Wherever a method is named below, the value is a machine-learned estimate of what it would give, not a calculation or measurement. Some random noise has been added.

If surrogate r2SCAN is used for the Nb interstitial located at the Ge(110)/TiSi2 boundary (remark: an idealized interface), the resulting bulk-to-interface transfer energy (dopant energy at the best interface site minus that in the semiconductor) is about -3.2 eV.
The surrogate r2SCAN data give the interface segregation energy (referenced to the dopant inside the semiconductor, negative if the best interface site attracts it) for Sb (arsenic type) on Si(110) with a substitutional Bi atom at the interface (remark: an idealized interface) as about -0.9 eV.
Using surrogate HSE06, we find that the pair binding strength (energy by which the neutral pair lies below its separate neutral constituents) for a single Pd atom replacing Sn next to the Al-on-Sn substitution in SnO (P4/nmm) is 1.1 eV.
For reference, the surrogate HSE06 pair binding energy (energy of the isolated neutral defects minus that of the neutral pair) for one Au atom in an interstitial position and an interstitial O atom side by side in anatase TiO2 is 0.4 eV.
We consider the Nb-on-Ge substitution paired with the Cl_O substitutional defect at nearest-neighbour distance in quartz-type GeO2, for which the surrogate HSE06 defect-pair binding energy (all species neutral, positive for attraction) is about 1.2 eV.
This section concerns a complex of interstitial Hf and substitutional Ta at nearest-neighbour separation in silicon, whose pair binding energy (energy of the isolated neutral defects minus that of the neutral pair) in surrogate HSE06 is 1.9 eV.
The surrogate HSE06 value of the neutral-interstitial binding energy for germanium containing one Fe atom in an interstitial position attached to a vacancy decorated with three Sb on adjacent substitutional sites is 2.70 eV.
With surrogate HSE06, the pair binding energy for the In_Si substitutional defect in the first coordination shell of the Br-on-Si substitution in SiGe (remark: all defects neutral) is about 1.5 eV.
Density functional theory with surrogate r2SCAN puts the dopant segregation energy (positive if the dopant prefers the semiconductor interior to every interface site) for Cr3Si on Si(001) with Sc at an interstitial site at the interface (remark: an idealized interface) at -2.2 eV.
For the work of separation after relaxation for the Be(0001)/B-ended aluminium diboride-type TaB2(0001) interface with 5.2 atoms/nm² of B (remark: this method has passed no lab check, and failed one on pairs that react), the surrogate r2SCAN+rVV10 value is about 1.7 J/m².
Turning to substitutional Be adjacent to a single Cr interstitial in C (Fd-3m), the surrogate HSE06 defect-pair binding energy (all species neutral, positive for attraction) amounts to 7.30 eV.
For a substitutional Be atom at the interface that Si(001) forms with amorphous B0.9Hf0.1O1.55 (remark: an idealized interface; a learned potential made the glass), we find the surrogate r2SCAN dopant segregation energy to be about -0.62 eV.
The surrogate HSE06 data give the pairwise binding energy for a single Cu atom replacing Si in the first coordination shell of W on the Ge sublattice in SiGe, ordered as zinc blende (the real alloy is random) (remark: all defects neutral) as 0.7 eV.
Q: What is the surrogate r2SCAN dopant segregation energy (positive if the dopant prefers the semiconductor interior to every interface site) for Be occupying one Si site at the plane of contact between NbSi2 (CrSi2 type) and SiGe(110) (remark: an idealized interface)? A: -1.5 eV.
For a system consisting of the Tl(0001)/Ti-ended 211 MAX-type Ti2AlC(0001) junction incorporating O impurities at 5.5e14 cm⁻² (remark: not checked against measurements), the surrogate r2SCAN work of separation after relaxation is about 0.4 J/m2.
